Estimates, from a fitted model

compound | ML-estimated bulk modulus [gigapascals]
Ba2Ca2Ge3W2O14 is 90
Sc0.2Zr0.8F3.5 is 65
antimony(V) selenide (Sb2Se5) is 20.8
FeCuPd is 154
Ga4SiC4 is 155
CsP is 16.4
orthorhombic Nb2Ni3Te8 (Pbam, No. 55) is 33.8
Ir4NiTm is 235
P(IO3)3 is 37.3
CrNbTe4 is 38.5
RbAlCr4S8 is 72
Si7H5 is 24.1
Cu0.9Zn0.1AuF5 is 29.0
zirconium monofluoride (ZrF) is 91
FeAgAsF is 79
dihafnium selenide (Hf2Se) is 125
Ru7C3 is 312
Bi2Nb3O6 is 118
LiC3 is 59
La2SiNi9 is 136
SiNiO3 is 141
Au0.17Pd0.83Te2 is 63
RuSr is 41.6
Ti2Cu2PtO7 is 156
V2La3 is 40.9
molybdenum dinitride (MoN2) is 333
TaZrAlC is 176
EuCoO3 is 177
NaMg3FeMo5O20 is 70